Estimated by a model fitted to DFT

## bulk hexagonal BN, F on N's site next to Ta on B's site
ML-predicted HSE06 results
association energy for F_N(+2) + Ta_B(+1) → F_N–Ta_B(+3): -0.12 eV

## cuprite Cu2O, H_i interstitial beside a B_Cu substitution
surrogate HSE06 results
binding energy of the pair in charge state +1: 1.35 eV

## monoclinic HfO2, B on the Hf sublattice immediately neighbouring a single S atom replacing O
ML-HSE06 results
binding energy at E_F = the conduction band's bottom: 1.68 eV

## zinc-blende ZnTe, Ge on Zn moving with a neighbouring V_Zn, q = 0
surrogate r2SCAN results
rate-limiting migration barrier: 1.72 eV

## CdTe, interstitial Sb atoms, q = +1, zinc-blende
ML-estimated r2SCAN results
migration barrier: 0.55 eV

## wurtzite ZnO, 1NN complex of an extra Li atom between lattice sites with Cl occupying one O site
ML-estimated HSE06 results
binding energy (positive if they attract) (Cl_O(+1) + Li_i(+1) → Cl_O–Li_i(+2)): -0.43 eV

## Hf0.5Zr0.5O2 in hafnia's polar orthorhombic form, with Hf and Zr in alternate (001) planes, B occupying one Zr site as a nearest neighbour of Mg on the Zr sublattice
ML-HSE06 results
remark: shallow levels aren't counted
thermodynamic -1/-3 level above the valence band: 1.76 eV

## β-Si3N4, Ga on Si's site next to interstitial Fe
ML-estimated HSE06 results
binding energy at E_F = the valence band's top: 1.5 eV

## monoclinic ZrO2 in P21/c, S-on-O substitution immediately neighbouring F at an interstitial site
ML-predicted HSE06 results
remark: shallow levels aren't counted
location of ε(+1/-1) above the valence band edge: 2.6 eV

## bulk 2H-MoS2, single Zn atom replacing Mo and one Mg atom in place of a host Mo atom side by side
estimated HSE06 results
binding energy of the neutral pair: 1.18 eV

## hafnon (HfSiO4), Fe_i defect next to one Sb atom in place of a host Hf atom
surrogate HSE06 results
remark: shallow levels aren't counted
transition level above valence band (-2/-3): 6.81 eV

## WSe2 in P63/mmc, Pt interstitial carrying total charge 0, bulk 2H
surrogate r2SCAN results
kinetic barrier to long-range diffusion: 1.2 eV

## rock-salt MgO, Mg vacancy next to an O vacancy
ML-HSE06 results
energy gain upon v_Mg(-2) + v_O(+1) → v_Mg–v_O(-1): 1.29 eV

## low quartz (SiO2), oxygen interstitial beside an aluminum atom occupying a silicon site
ML-estimated HSE06 results
pair binding energy for a Fermi level at the valence band's top: 1.77 eV

## bixbyite Y2O3, interstitial Cl next to interstitial O
ML-HSE06 results
remark: shallow levels aren't counted
ε(+3/+2) measured down from the conduction band edge: 5.36 eV

## hexagonal GeO2, nearest-neighbor pair of a missing Ge atom and Zn in place of one Ge atom
surrogate HSE06 results
remark: shallow levels aren't counted
0/-1 thermodynamic level (from VBM): 2.51 eV

## 2H-WS2 in P63/mmc, La_W substitutional defect and the Ta_W substitutional defect side by side
surrogate HSE06 results
remark: shallow levels aren't counted
transition level above valence band (-2/-3): 1.43 eV

## GaP, W_Ga–V_Ga complex in the 0 charge state, zinc-blende
ML-HSE06 results
migration barrier: 2.44 eV

## bixbyite Sc2O3, C on O's site next to interstitial H
estimated HSE06 results
remark: shallow levels aren't counted
transition level above valence band (+7/+5): 1.44 eV

## hexagonal GaN, Ta on Ga's site next to Y on Ga's site
surrogate HSE06 results
remark: shallow levels aren't counted
energy of the +1/0 transition above the valence band top: 2.96 eV

## tetragonal SrTiO3 in I4/mcm, complex of the Nb_Sr substitutional defect and La on the Sr sublattice at nearest-neighbour separation
ML-estimated HSE06 results
energy released by the reaction La_Sr(+1) + Nb_Sr(+3) → La_Sr–Nb_Sr(+4): -0.11 eV

## fluorite CaF2, Hf_Ca-V_F complex
surrogate HSE06 results
charge-neutral pair binding energy: 0.99 eV

## wurtzite AlN, complex of Ta on the Al sublattice and Zr at a site normally held by Al at nearest-neighbour separation
estimated HSE06 results
fixed-charge binding energy (q = 0): 1.24 eV

## ZnSe, interstitial Cr atom in the +3 charge state, zinc-blende
surrogate r2SCAN results
kinetic barrier to long-range diffusion: 1.18 eV